# Properties predicted by machine learning for real and hypothetical materials (not calculations)

film of orthorhombic CaNb₂O₄(100) on rhombohedral InF₃(112̄0) by ML-r²SCAN+rVV10 (remark: this method failed a lab check) => interface separation energy 1.97 J m⁻²
film of cubic Li₂O(111) on cubic Cu(111) by ML-r²SCAN+rVV10 (remark: this method failed a lab check) => interface separation energy 0.69 J m⁻²
film of hexagonal NbSi₂(0001) on orthorhombic HfTe₅(010) by ML-r²SCAN+rVV10 (remark: this method failed a lab check) => interface separation energy 0.85 J m⁻²
film of tetragonal In(001) on tetragonal La₂BiO₂(103) by ML-r²SCAN+rVV10 (remark: this method failed a lab check) => interface separation energy 0.79 J m⁻²
P6/mmm VB2(10-11) on Pmmn Cu3Al(100) by ML-r²SCAN+rVV10 (remark: this method failed a lab check) => interface separation energy 3.02 J m⁻²
film of rhombohedral MoS₂(0001) on cubic AlSb(110) by ML-r²SCAN+rVV10 (remark: this method failed a lab check) => interface separation energy 0.21 J m⁻²
I4/mmm In(110) on P42/mnm MnF2(100), fit 2 by ML-r²SCAN+rVV10 (remark: this method failed a lab check) => interface separation energy 0.36 J m⁻²
film of cubic HfN(100) on hexagonal Ti(101̄1) by ML-r²SCAN+rVV10 (remark: this method failed a lab check) => interface separation energy 3.55 J m⁻²